Formula & Theory & Remark & ΦBn [eV] \\
\hline
Fm-3m Cu(111) on R-3m Bi2Se3(0001) & ML-r2SCAN+rVV10 with HSE06 band edges & this method failed a lab check & -0.87 \\
tetragonal ScVO4 (110) covered by cubic TiRu (100) & ML-r2SCAN+rVV10 with HSE06 band edges & this method failed a lab check & 0.38 \\
I4/mmm Gd2BiO2(101) on P-1 Fe3Al2Si3(001) & ML-r2SCAN+rVV10 with HSE06 band edges & this method failed a lab check; 4f levels left out & 0.90 \\
cubic MgAl2O4 (100) covered by orthorhombic Cu3Sn (001) & ML-r2SCAN+rVV10 with HSE06 band edges & this method failed a lab check & 3.14 \\
tetragonal AgLaOS (001) covered by face-centered cubic Al (100) & ML-r2SCAN+rVV10 with HSE06 band edges & this method failed a lab check & 1.52 \\
orthorhombic PbBr2 (100) covered by face-centered cubic Au (111) & ML-r2SCAN+rVV10 with HSE06 band edges & this method failed a lab check & 1.28 \\
tetragonal Ba2OTe (001) covered by tetragonal MnIr (110) & ML-r2SCAN+rVV10 with HSE06 band edges & this method failed a lab check & 0.26 \\
P63/mmc Mg(0001) on I-42m Cu2CdGeTe4(001) & ML-r2SCAN+rVV10 with HSE06 band edges & this method failed a lab check & 0.13 \\
Pm-3m Fe4N(100) on Fd-3m ZnGa2O4(110) & ML-r2SCAN+rVV10 with HSE06 band edges & this method failed a lab check & 0.92 \\
rock-salt NiO (100) covered by cubic ZrRu (110) & ML-r2SCAN+rVV10 with HSE06 band edges & this method failed a lab check & 2.33 \\
cubic CaTe (100) covered by α-Co2Si (001) & ML-r2SCAN+rVV10 with HSE06 band edges & this method failed a lab check & 0.81 \\
rhombohedral Ga2O3 (0001) covered by Fe2P-type Pd2Si (0001) & ML-r2SCAN+rVV10 with HSE06 band edges & this method failed a lab check & 1.36 \\
P-3m1 Sc2C(0001) on Pbcn AlTaO4(010) & ML-r2SCAN+rVV10 with HSE06 band edges & this method failed a lab check & 0.41 \\
cubic CuI (110) covered by CrB-type TaB (010) & ML-r2SCAN+rVV10 with HSE06 band edges & this method failed a lab check & 1.34 \\
hexagonal BeO (10-10) covered by body-centered cubic Mo (111) & ML-r2SCAN+rVV10 with HSE06 band edges & this method failed a lab check & 4.73 \\
Fd-3m LaRh2(111) on Ama2 Sr2GeSe4(010) & ML-r2SCAN+rVV10 with HSE06 band edges & this method failed a lab check & 0.45 \\
Fm-3m LaTe(100) on Fd-3m Si(100) & ML-r2SCAN+rVV10 with HSE06 band edges & this method failed a lab check & 0.61 \\
G-Pr2Si2O7 (001) covered by face-centered cubic Au (111) & ML-r2SCAN+rVV10 with HSE06 band edges & this method failed a lab check; 4f levels left out & 3.72 \\
P4/mmm TaRu(101) on F-43m ZnSe(100) & ML-r2SCAN+rVV10 with HSE06 band edges & this method failed a lab check & 1.24 \\
Fm-3m Al(110) on I-42m Cu2ZnSiTe4(001) & ML-r2SCAN+rVV10 with HSE06 band edges & this method failed a lab check & 0.27 \\
monoclinic AlNbO4 (110) covered by CrB-type TaB (001) & ML-r2SCAN+rVV10 with HSE06 band edges & this method failed a lab check & 0.83 \\
cubic SrO (100) covered by rock-salt NbN (100), lattice match 2 & ML-r2SCAN+rVV10 with HSE06 band edges & this method failed a lab check & 1.33 \\
P6/mmm YCu5(10-10) on P4mm BaTiO3(100) & ML-r2SCAN+rVV10 with HSE06 band edges & this method failed a lab check & 0.05 \\
Fm-3m Cu(111) on P213 RuSi(110) & ML-r2SCAN+rVV10 with HSE06 band edges & this method failed a lab check & 0.47 \\
Fm-3m Al(100) on P4/nmm AgErOS(001), fit 2 & ML-r2SCAN+rVV10 with HSE06 band edges & this method failed a lab check; 4f levels left out & 1.51 \\
orthorhombic NdRhO3 (100) covered by H-phase Ti2AlN (0001) & ML-r2SCAN+rVV10 with HSE06 band edges & this method failed a lab check; 4f levels left out & 0.76 \\
P63/mmc Ti(0001) on R-3 Te4O9(0001) & ML-r2SCAN+rVV10 with HSE06 band edges & this method failed a lab check & 0.39 \\
B1 CdO (100) covered by hexagonal NdGa2 (0001) & ML-r2SCAN+rVV10 with HSE06 band edges & this method failed a lab check; 4f levels left out & -1.07 \\
B3 BeTe (100) covered by body-centered cubic K (110) & ML-r2SCAN+rVV10 with HSE06 band edges & this method failed a lab check & 1.01 \\
hexagonal SrIn2P2 (0001) covered by face-centered cubic Pt (111) & ML-r2SCAN+rVV10 with HSE06 band edges & this method failed a lab check & 0.99 \\
I4/mmm ZrAl3(101) on P-3m1 La2O2S(0001) & ML-r2SCAN+rVV10 with HSE06 band edges & this method failed a lab check & 0.83 \\
Cmcm YGe(010) on Pnma SrIn2O4(100) & ML-r2SCAN+rVV10 with HSE06 band edges & this method failed a lab check & -0.22 \\